Estimated by a model fitted to DFT

With ML-HSE06, we obtain for the C_O-Na_Zr complex in monoclinic ZrO2 (remark: shallow levels aren't counted) a ε(-2/-3) − E_V of 3.88 eV.
With ML-HSE06, we obtain for a complex of calcium on the lanthanum site and indium on the lanthanum site in rhombohedral LaAlO3 (remark: shallow levels aren't counted) a thermodynamic +2/+1 level above the valence band of 0.04 eV.
With ML-estimated HSE06, we obtain for K on Al's site next to interstitial Co in zinc-blende AlAs (remark: shallow levels aren't counted) a +1/0 level, VBM-referenced of 0.51 eV.
With ML-predicted HSE06, we obtain for the Ag-on-Hf substitution paired with the F-on-O substitution at nearest-neighbour distance in monoclinic HfO2 (remark: shallow levels aren't counted) a thermodynamic charge transition level (+1/0) from the valence band of 0.61 eV.
With ML-estimated HSE06, we obtain for a single N interstitial as a nearest neighbour of the Cd-on-Ti substitution in tetragonal SrTiO3 [I4/mcm] (remark: shallow levels aren't counted) a transition level above valence band (-1/-2) of 2.02 eV.
Calculations on Zn on the Al site beside a C atom occupying an Al site in wurtzite AlN with estimated HSE06 (remark: shallow levels aren't counted) yield an energy of the -3/-4 transition above the valence band top of 5.59 eV.
With ML-predicted HSE06, we obtain for substitutional Y on the Zn site paired with a single Zn vacancy at nearest-neighbour distance in cubic ZnSe (remark: shallow levels aren't counted) a location of ε(+1/0) above the valence band edge of 0.35 eV.
With surrogate HSE06, we obtain for the C_Zn-Sr_Zn complex in wurtzite ZnO [P63mc] (remark: shallow levels aren't counted) a transition level for +2/0 relative to the VBM of 2.23 eV.
Calculations on the first-neighbour pair formed by one W atom in place of a host B atom and Mn at a site normally held by B in cubic BN with surrogate HSE06 (remark: shallow levels aren't counted) yield a 0/-1 level, VBM-referenced of 4.63 eV.
Calculations on a complex of Ca substituting for Si and Cl substituting for N in orthorhombic Si2N2O with ML-estimated HSE06 (remark: shallow levels aren't counted) yield a +2/+1 thermodynamic level (from VBM) of 0.54 eV.
With estimated HSE06, we obtain for Ga substituting for Si and the Fe_i defect on neighbouring sites in β-Si3N4 (remark: shallow levels aren't counted) a (0/-1) level measured from the valence band maximum of 3.83 eV.
With surrogate HSE06, we obtain for Y on the Al sublattice in the first coordination shell of Li substituting for Al in α-Al2O3 [R-3c] (remark: shallow levels aren't counted) a ε(+1/0) above the valence band maximum of 0.83 eV.
Calculations on a single B atom replacing C in the first coordination shell of In on the C sublattice in 4H-SiC with estimated HSE06 (remark: shallow levels aren't counted) yield a +1/0 level relative to the VBM of 0.9 eV.
With surrogate HSE06, we obtain for the nearest-neighbour configuration of a single Nb atom replacing Mg and a single Mg vacancy in MgO [Fm-3m] (remark: shallow levels aren't counted) a ε(0/-1) above the valence band maximum of 4.55 eV.
Calculations on Ga on Ce's site next to N on O's site in fluorite CeO2 with ML-predicted HSE06 (remark: shallow levels aren't counted) yield a transition level for +4/+3 relative to the VBM of 1.45 eV.
With ML-predicted HSE06, we obtain for the Be_i defect immediately neighbouring Te substituting for O in alpha-BeO (remark: shallow levels aren't counted) a 0/-2 charge-state transition energy above the VBM of 8.21 eV.